Machine-learning estimates, not calculations

surrogate r2SCAN run on 3C-SiC, diffusing Sn interstitials in charge state 0 finished: long-range migration barrier = 1.8 eV
ML-predicted HSE06 run on MgO (space group Fm-3m), V_O-Cr_i pair (remark: shallow levels aren't counted) finished: ε(+1/0) above the valence band maximum = 5.03 eV
surrogate HSE06 run on β-Si3N4, substitutional Cd on the Si site next to an interstitial Li atom finished: binding energy of the complex formed via Cd_Si(-1) + Li_i(+1) → Cd_Si–Li_i(0) = 1.04 eV
ML-HSE06 run on monoclinic HfO2 (space group P21/c), Lu_Hf-Te_O complex finished: defect-pair binding energy for Lu_Hf(-1) + Te_O(-2) → Lu_Hf–Te_O(-3) = 0.14 eV
ML-estimated HSE06 run on wurtzite ZnO, nearest-neighbour configuration of Hf substituting for Zn and the Ag-on-Zn substitution finished: binding energy (positive if they attract) (Ag_Zn(-1) + Hf_Zn(+2) → Ag_Zn–Hf_Zn(+1)) = 1.06 eV
ML-predicted HSE06 run on HfZrO4 (space group Pc), W_Hf substitutional defect and Sc on the Hf sublattice on neighbouring sites, an ordered alloy (remark: shallow levels aren't counted) finished: ε(+2/+1) referenced to the valence band edge = 0.42 eV
estimated HSE06 run on rutile TiO2 (space group P42/mnm), nearest-neighbor pair of W at a Ti site and Re in place of one Ti atom finished: fixed-charge binding energy (q = +5) = -0.09 eV
estimated HSE06 run on 2H-WS2 (space group P63/mmc), nearest-neighbour configuration of one Cr atom in an interstitial position and a single Ni interstitial finished: binding energy of the complex formed via Cr_i(+1) + Ni_i(0) → Cr_i–Ni_i(+1) = 0.21 eV
ML-estimated HSE06 run on crystalline InGaZnO4, with Ga and Zn ordered in rows, first-neighbour pair formed by B occupying one Zn site and interstitial F (remark: shallow levels aren't counted) finished: ε(+1/0) − E_V = 0.74 eV
ML-estimated HSE06 run on rutile stannic oxide, interstitial vanadium diffusion, q=+5 finished: migration barrier = 0.66 eV
estimated HSE06 run on wurtzite AlN, As_N substitutional defect directly beside Sc at a site normally held by Al (remark: shallow levels aren't counted) finished: +1/0 level relative to the VBM = 1.46 eV
estimated HSE06 run on monoclinic ZrO2 (space group P21/c), nearest-neighbor pair of interstitial Li and a W_Zr substitution finished: neutral binding energy = 0.75 eV
ML-predicted HSE06 run on wurtzite GaN, complex of Ca at a Ga site and a Re_Ga substitution (remark: shallow levels aren't counted) finished: transition level for +1/0 relative to the VBM = 2.06 eV
ML-estimated HSE06 run on silicon, interstitial F beside interstitial Cr finished: binding energy (positive if they attract) (Cr_i(+1) + F_i(-1) → Cr_i–F_i(0)) = 1.06 eV
ML-predicted HSE06 run on β-Ga2O3, Fe on Ga's site next to Te on O's site finished: complex binding energy with E_F at mid-gap = 0.18 eV
ML-r2SCAN run on TiSi2, substitutional As on the Ti sublattice diffusing with a Ti vacancy, C54 finished: hopping barrier for long-range diffusion = 3.75 eV
surrogate HSE06 run on α-quartz SiO2, interstitial Be next to interstitial O finished: binding energy (positive if they attract) (Be_i(0) + O_i(-2) → Be_i–O_i(-2)) = 0.87 eV
ML-predicted HSE06 run on diamond, extra Li atom between lattice sites in the first coordination shell of interstitial Ni finished: equilibrium binding energy at mid-gap = 0.8 eV
ML-estimated r2SCAN run on InP (space group F-43m), interstitial Ti atoms with charge +1, zinc-blende finished: hopping barrier for long-range diffusion = 1.28 eV
ML-HSE06 run on In0.5Ga0.5As, with In and Ga in alternate (001) planes (the real alloy is mostly random), 0 state of mobile interstitial Pt finished: hopping barrier for long-range diffusion = 0.51 eV
ML-predicted HSE06 run on cubic Y2O3, substitutional Sb on the Y site adjacent to one As atom in place of a host O atom finished: complex binding energy, As_O(0) + Sb_Y(+2) → As_O–Sb_Y(+2) = 1.29 eV
surrogate HSE06 run on ZrSiO4 (space group I41/amd), nearest-neighbor pair of K substituting for Zr and a Ge_Si substitution finished: charge-conserving binding energy for Ge_Si(0) + K_Zr(-3) → Ge_Si–K_Zr(-3) = 0.01 eV
ML-HSE06 run on rhombohedral LaAlO3, one Cd atom in place of a host Al atom and substitutional Li on the Al site on neighbouring sites finished: binding energy associated with Cd_Al(-1) + Li_Al(-1) → Cd_Al–Li_Al(-2) = 0.05 eV
surrogate HSE06 run on α-Al2O3, Cl at an O site next to a K atom at an interstitial site (remark: shallow levels aren't counted) finished: transition level above valence band (+2/0) = 7.02 eV